ML estimates:

## KCuFe2O4 in Imm2
ML-r2SCAN+U results
conduction-band effective mass: 12.2 m_e

## Fe6AlGe(001) in #65
ML-r2SCAN results
surface energy per unit area: 1.99 J/m²

## In0.1875Ga0.8125As0.1875P0.8125/In0.0625Al0.3125Ga0.625As, (001) orientation, at the in-plane lattice constant of GaAs
ML-HSE06 + SOC results
remark: this method failed a lab check
hole barrier from In0.1875Ga0.8125As0.1875P0.8125 into In0.0625Al0.3125Ga0.625As: -0.15 eV

## Ba2VSi2O8 in #100
ML-r2SCAN+U results
E_form: -3.20 eV/atom

## YBiSbI3 in #143
ML-r2SCAN+rVV10 results
G-modulus: 6.6 GPa

## Sc3Si5 in contact with GaN(000-1)
ML-r2SCAN results
interfacial energy γ: -0.04 J/m²

## Sc3Bi2Te(001) in #12
ML-r2SCAN+rVV10 results
E_vac − EF: 3.94 eV

## amorphous Zn42In26Sn22Hf10 oxide
ML-r2SCAN+rVV10 results
remark: a learned potential made the glass
energy of formation from the elements: -1.94 eV/atom

## LiScHfS4 in #74
ML-r2SCAN+rVV10 results
G-modulus: 28.7 GPa

## YOF in #129, S_O defect
ML-HSE06 results
remark: further charges may be stable
(0/-1) thermodynamic transition level above the valence band edge: 5.71 eV

## amorphous Si0.43Mg0.3Al0.2B0.07O1.57
ML-r2SCAN+rVV10 results
remark: a learned potential made the glass
E: 90 GPa

## KLi2BN2 in #139
ML-r2SCAN results
mh*: 1.75 m_e